Surrogate-model predictions

C migration by the interstitial mechanism in GaAs in F-43m (zinc-blende, charge -2) was studied in ML-estimated DFT-r2SCAN, where its migration barrier equals 1.03 eV.
Within ML-DFT-HSE06, the sulfur–arsenic complex (S_C–As_Si) in 4H-silicon carbide (remark: shallow levels aren't counted) is found to have a (2+/3+) charge transition level above the VBM of 1.29 eV.
Within estimated DFT-HSE06, the niobium–iron complex (Nb_Al–Fe_Al) in α-alumina (remark: shallow levels aren't counted) is found to have a (2−/1−) charge transition level above the VBM of 7.15 eV.
Vacancy-assisted diffusion of substitutional sulfur on titanium sites in C54 titanium disilicide in Fddd was studied in surrogate DFT-r2SCAN, where its migration barrier equals 3.82 eV.
The nickel–lithium complex (Ni_i–Li_i) in wurtzite gallium nitride was studied in ML-estimated DFT-HSE06 (remark: shallow levels aren't counted), where its (1+/2+) charge transition level above the VBM equals 1.31 eV.
P on Sn's site next to interstitial Na in α-SnO in P4/nmm was studied in ML-DFT-HSE06, where its pair binding energy (positive means attraction) for Fermi level at the valence band maximum equals -0.35 eV.
Within ML-estimated DFT-r2SCAN, Mn_i migration in ordered ferroelectric HZO in Pc (singly positive) is found to have a migration barrier of 2 eV.
Within surrogate DFT-HSE06, the iron–copper complex (Fe_i–Cu_Zn) in B4 zinc oxide is found to have a pair binding energy (positive means attraction) for (Cu_Zn–Fe_i)³⁺ from Cu_Zn⁰ + Fe_i³⁺ of 0.59 eV.
Within surrogate DFT-HSE06, interstitial Cl next to interstitial N in monoclinic ZrO2 in P21/c (remark: shallow levels aren't counted) is found to have a (2+/3+) charge transition level above the VBM of 1.52 eV.
Within estimated DFT-HSE06, interstitial vanadium complexed with nitrogen replacing oxygen in monoclinic hafnium oxide is found to have a pair binding energy (positive means attraction) for (N_O–vanadium_i)⁴⁺ from N_O¹⁺ + vanadium_i³⁺ of 0.17 eV.
Within ML-predicted DFT-r2SCAN, Ni migration by the vacancy mechanism in GaP in F-43m (zinc-blende, on Ga's site, paired with a vacancy of Ga, charge -2) is found to have a migration barrier of 2.23 eV.
P_i migration in wurtzite aluminum nitride in P6_3mc (triply positive) was studied in ML-predicted DFT-r2SCAN, where its migration barrier equals 1.48 eV.
Within ML-DFT-HSE06, the indium–silver complex (In_i–Ag_Ga) in monoclinic InGaZnO4 (IGZO) in P2/m (ordered alloy structure) is found to have a pair binding energy (positive means attraction) for neutral pair from neutral constituents of 5.87 eV.
The chlorine–beryllium complex (Cl_i–Be_B) in cubic boron nitride was studied in estimated DFT-HSE06, where its pair binding energy (positive means attraction) for (Be_B–Cl_i)¹⁻ from Be_B¹⁻ + Cl_i⁰ equals 0.7 eV.
The sodium–hafnium complex (Na_Si–Hf_Si) in α-quartz silica in P3_221 was studied in surrogate DFT-HSE06 (remark: shallow levels aren't counted), where its (2−/1−) charge transition level above the VBM equals 3.97 eV.
Ca on Ga's site next to Sn on Ga's site in beta-Ga2O3 in C2/m was studied in ML-DFT-HSE06 (remark: shallow levels aren't counted), where its (0/1+) charge transition level above the VBM equals 0.48 eV.
Sc on Si's site next to a vacancy of Si in HfSiO4 in I41/amd was studied in ML-estimated DFT-HSE06, where its pair binding energy (positive means attraction) for neutral pair from neutral constituents equals 1.17 eV.
Vacancy-assisted diffusion of substitutional lanthanum on nickel sites in fcc nickel in Fm-3m was studied in ML-estimated DFT-r2SCAN, where its migration barrier equals 1.64 eV.
Within surrogate DFT-HSE06, the germanium–iron complex (Ge_Sr–Fe_Sr) in antiferrodistortive strontium titanate (remark: shallow levels aren't counted) is found to have a (2−/1−) charge transition level above the VBM of 3.34 eV.
The sodium–antimony complex (Na_i–Sb_Ge) in diamond-cubic germanium was studied in surrogate DFT-HSE06, where its pair binding energy (positive means attraction) for (Sb_Ge–Na_i)²⁺ from Sb_Ge¹⁺ + Na_i¹⁺ equals -0.29 eV.
Within ML-predicted DFT-HSE06, interstitial C next to interstitial Mn in diamond cubic Si in Fd-3m (remark: shallow levels aren't counted) is found to have a (0/1+) charge transition level above the VBM of 0.84 eV.
Within ML-predicted DFT-r2SCAN, P_i migration in orthorhombic disilicon dinitride oxide in Cmc2_1 (net charge +5) is found to have a migration barrier of 2.32 eV.
Within ML-DFT-HSE06, Be on C's site next to Ca on C's site in C in Fd-3m is found to have a pair binding energy (positive means attraction) for neutral pair from neutral constituents of 6.24 eV.